Estimated by a model fitted to DFT

cubic YB12(110) with a hexagonal NbSi2(10-10) overlayer | estimated r2SCAN+rVV10 | work of separation 3.45 J/m²